{"formula": "1L ZrS₂/In(001)", "xc": "ML-r²SCAN+rVV10", "unrelaxed work of adhesion [J m⁻²]": 0.5}
{"formula": "TiOs/GaSb(100) Schottky contact", "xc": "ML-r²SCAN with HSE06 band edges", "remark": "this method failed a lab check", "n-type SBH [eV]": 0.4}
{"formula": "monoclinic Li₂NiO₄Sn", "sg": "P2/m, #10", "xc": "ML-r²SCAN+U", "estimated E_gap [eV]": 2.9}
{"formula": "1L HfS₂/Ru(101̄1)", "xc": "ML-r²SCAN+rVV10 with HSE06 band edges", "remark": "this method failed a lab check", "n-type SBH [eV]": 0.5}
{"formula": "amorphous SiO₂-TiO₂-Al₂O₃-ZrO₂ (32.8 mol% TiO₂, 9.3 mol% Al₂O₃ and 5.5 mol% ZrO₂, balance SiO₂)", "xc": "ML-r²SCAN+rVV10", "remark": "a learned potential made the glass", "mass density (ρ) [g/cm^3]": 2.9}
{"formula": "monoclinic AcCsS₄Ti", "sg": "P2₁/m, #11", "case": "neutral Ti monovacancy (V_Ti), under titanium-rich conditions", "xc": "ML-r²SCAN", "ΔE_f [eV]": 6.7}
{"formula": "orthorhombic O₁₃SeSr₁₁Y₂", "sg": "Pmm2, #25", "case": "neutral O monovacancy (V_O), under oxygen-rich conditions", "xc": "ML-r²SCAN", "ΔE_f [eV]": 6.8}
{"formula": "monoclinic CdCs₄Sn₂Zn", "sg": "C2/m, #12", "xc": "ML-r²SCAN", "ΔH_f [eV/atom]": -0.3}
{"formula": "amorphous La₀.₇₅Si₀.₂₅OxNy (N/(N+O) = 0.35)", "xc": "an ML model of a learned potential", "mass density (ρ) [g/cm^3]": 5.6}
{"formula": "amorphous As29Se71", "xc": "an ML model of a learned potential", "mass density (ρ) [g/cm^3]": 4.2}
{"formula": "trigonal AgF₆NiY", "sg": "P3̄1c, #163", "xc": "ML-r²SCAN+U", "hole effective mass [m_e]": 10}
{"formula": "FePd6Pt5", "sg": "Immm", "xc": "ML-r²SCAN", "ΔH_f [eV/atom]": -0.1}
{"formula": "orthorhombic B₆FKO₉", "sg": "Pna2₁, #33", "xc": "ML-r²SCAN", "CBM effective mass [m_e]": 0.6}
{"formula": "(1 1 2) tetragonal CaIr₃KSb₂ surface", "sg": "I4/mmm, #139", "xc": "ML-r²SCAN", "work function [eV]": 3.6}
{"formula": "monoclinic AsGe₂Pd₈", "sg": "P2₁/m, #11", "xc": "ML-r²SCAN", "plasma frequency [eV]": 3.9}
{"formula": "(1 0 0) tetragonal Mn₄RbSn₄ surface", "sg": "I4/m, #87", "xc": "an ML model of the study of adsorption in HSE06 (starting from r²SCAN's structures)", "adsorption energy E_ads of N at the HSE06 level [eV]": 0.2}